Surrogate-model predictions

According to ML-r2SCAN+rVV10, a cubic LiCl(100)/orthorhombic InS(100) stack has a separation work of 0.2 J/m^2.
According to ML-r2SCAN+rVV10, Fd-3m LuRh2(111) on Fm-3m ScB12(111) has a separation work of 5.8 J/m^2.
At the ML-r2SCAN+rVV10 level, P63/mmc Re(10-10) on Fm-3m PmPo(100) shows a separation work of 2.5 J/m^2.
According to ML-r2SCAN+rVV10, a hexagonal Ho(10-10)/tetragonal NbAs(101) stack has a separation work of 3.6 J/m^2.
According to ML-r2SCAN+rVV10, an orthorhombic V3B4(001)/α-GaGeTe(0001) stack (remark: this method failed a lab check: work of separation) has a separation work of 1.6 J/m^2.
According to ML-r2SCAN+rVV10, a hexagonal Hf(10-10)/monoclinic Ba3P14(010) stack (remark: this method failed a lab check: work of separation) has a separation work of 3.4 J/m^2.
According to ML-r2SCAN+rVV10, a hexagonal NbSe2(0001)/hexagonal LaZn5(0001) stack has a separation work of 1.4 J/m^2.
At the ML-r2SCAN+rVV10 level, a hexagonal BeO(10-10)/tetragonal AuI(001) stack shows a separation work of 0.3 J/m^2.